Machine-learning estimates, not calculations

ML-estimated HSE06 predicts that a W atom occupying a Si site next to a vacant C site in 4H-SiC in P63mc (remark: shallow levels aren't counted) has a transition level above valence band (-1/-2) of 2.92 eV.